Estimates, from a fitted model

Columns: ML-estimated atomic volume Ω [Å³]; ML-estimated total thermal conductivity [W/(m K)]
Sr3AlTl3Cr3F21 14.9 0.95
RbGa3S2O6F6 14.0 1.88
PdMn<sub>2</sub>K<sub>4</sub>F<sub>12</sub> 15.0 1.59
FeLi 13.9 28.6
InBa<sub>2</sub>GeN 29 1.11
Al<sub>5</sub>K<sub>2</sub>F<sub>17</sub> 12.0 4.64
CoYb<sub>2</sub>SrO<sub>5</sub> 12.6 2.91
Nb<sub>2</sub>FeS<sub>4</sub> 17.0 3.01
SrSi4NiO10 13.1 2.54
IrCu<sub>3</sub> 12.5 49.8
SnMgLi<sub>2</sub>Se<sub>4</sub> 25 2.99
AsCBr2NO2 21 1.54
Ni<sub>7</sub>Dy<sub>2</sub>Si<sub>3</sub> 13.8 13.4
Ag<sub>3</sub>Dy<sub>2</sub>CsSe<sub>5</sub> 26 0.55
Bi<sub>5</sub>Tm<sub>3</sub>O<sub>12</sub> 15.6 1.49
In<sub>13</sub>Yb<sub>2</sub>BaSi<sub>8</sub> 24 8.5